Learned estimates of DFT results for known or invented materials (not simulated directly):

compound & symmetry & system & method & remark & result \\
\hline
amorphous Ga17Mg5Se39Te39 & - & - & ML-r2SCAN+rVV10 & a learned potential made the glass & mass density (ρ) 5.06 g/cc \\
Rh (metallic rhodium) & - & single silicon impurity atom & ML-r2SCAN meta-GGA & - & solution energy referenced to the solute's elemental chemical potential -1.57 eV \\
Cd$_{3}$Cr$_{4}$P$_{6}$O$_{24}$ & No. 2 & - & ML-r2SCAN+U & - & shear modulus G 64 GPa \\
Ag$_{6}$CaO$_{4}$ & No. 52 & calculated at 300 K & ML-r2SCAN meta-GGA & - & lattice contribution to thermal conductivity in the isotopically pure limit 0.85 W/(m·K) \\
modified pyrochlore Fe$_{2}$RbF$_{6}$ (001) & - & - & ML-r2SCAN meta-GGA & - & VBM depth below vacuum 4.23 eV \\
In$_{0.5}$Ga$_{0.5}$As/In$_{0.3125}$Al$_{0.6875}$As, pseudomorphic on GaAs(001) & - & - & ML-HSE06+SOC & this method failed a lab check & conduction-band edge of In$_{0.3125}$Al$_{0.6875}$As above that of In$_{0.5}$Ga$_{0.5}$As 0.59 eV \\
P42/mnm IrO2(100) on P63/mmc BN(0001) & - & - & ML-r2SCAN+rVV10 with HSE06 band edges & this method failed a lab check & E$_{c}$ − E$_{F}$ at the interface 4.44 eV \\
a-In$_{28.2}$Zn$_{10.4}$Sn$_{2.9}$O$_{58.5}$ & - & - & ML-r2SCAN meta-GGA & a learned potential made the glass & static relative permittivity 15.5 \\
LaAu & No. 221 & pair of La_Au and Au_La antisite defects, charge: 0 & ML-r2SCAN meta-GGA & - & defect formation energy E$_{form}$ of a closely spaced antisite pair 2.73 eV \\
GaAg$_{2}$BSe$_{4}$ (105) & No. 82 & - & ML-r2SCAN+rVV10 & - & VBM depth below vacuum 5.66 eV \\
MnAg2GeS4 & Ama2 & - & ML-r2SCAN meta-GGA & - & shear modulus G 15.6 GPa \\
Ba$_{5}$Tl$_{6}$Sb$_{4}$Au$_{8}$ & No. 123 & - & ML-DFT (PBEsol) & - & intrinsic resistivity at 300 K 63 μΩ cm \\
a-Sr$_{24.6}$Y$_{13.4}$Si$_{4}$Mg$_{2.7}$O$_{55.4}$ & - & - & ML-r2SCAN meta-GGA & a learned potential made the glass & formation energy per atom (ΔE$_{f}$) -3.16 eV/atom \\
a-Si$_{29.4}$Al$_{7.7}$B$_{1.5}$O$_{38.6}$N$_{22.7}$ & - & - & ML-r2SCAN+rVV10 & a learned potential made the glass & mass density (ρ) 2.70 g/cc \\
RbLiAlMo3O12 & P1 & - & ML-PBEsol+U & - & static k value 7.8 \\
TlFe(CO3)(SeO3) & R-3 & - & ML-r2SCAN+U & - & m$_{h}$ 3.6 m_e \\